Approximate values from a learned model for materials that may not exist

ML-r2SCAN run on amorphous NiTiTa (atomic ratio Ni:Ti:Ta = 71:24:5) (remark: a learned potential made the glass) finished: mass density = 8.52 g/cm³
ML-r2SCAN+rVV10 run on amorphous Zr67Si24B9 oxynitride with 50% N (remark: a learned potential made the glass) finished: mass density = 4.80 g/cm³
ML-r2SCAN+rVV10 run on amorphous Ga–Ge–Ti–O (31.2 at.% Ga, 4.2 at.% Ge, 3.1 at.% Ti and 61.5 at.% O) (remark: a learned potential made the glass) finished: mass density = 5.02 g/cm³
ML-r2SCAN+rVV10 run on amorphous Hf67Lu33 oxide (remark: a learned potential made the glass) finished: mass density = 9.41 g/cm³
ML-r2SCAN+rVV10 run on amorphous In–P–Zr–O (15.7 at.% In, 10.9 at.% P, 7.5 at.% Zr and 65.9 at.% O) (remark: a learned potential made the glass) finished: mass density = 5.05 g/cm³
ML-r2SCAN run on amorphous FeTaB (atomic ratio Fe:Ta:B = 75:17:8) (remark: a learned potential made the glass) finished: mass density = 9.87 g/cm³
ML-r2SCAN+rVV10 run on amorphous B–Si–Zn–O (22.4 at.% B, 11.6 at.% Si, 4.6 at.% Zn and 61.4 at.% O) (remark: a learned potential made the glass) finished: mass density = 2.30 g/cm³
ML-r2SCAN+rVV10 run on amorphous In65Ti35 oxide (remark: a learned potential made the glass) finished: mass density = 5.94 g/cm³
ML-r2SCAN+rVV10 run on amorphous Al–Si–P–O (19 at.% Al, 13.3 at.% Si, 3.6 at.% P and 64.1 at.% O) (remark: a learned potential made the glass) finished: mass density = 2.60 g/cm³
ML-r2SCAN+rVV10 run on amorphous Hf69Zn19Si12 oxide (remark: a learned potential made the glass) finished: mass density = 8.12 g/cm³
ML-r2SCAN+rVV10 run on amorphous SnTe (atomic ratio Sn:Te = 11:89) (remark: a learned potential made the glass) finished: mass density = 5.90 g/cm³
ML-r2SCAN+rVV10 run on amorphous Si–Ba–O–N (35.1 at.% Si, 4.8 at.% Ba, 30 at.% O and 30 at.% N) (remark: a learned potential made the glass) finished: mass density = 3.15 g/cm³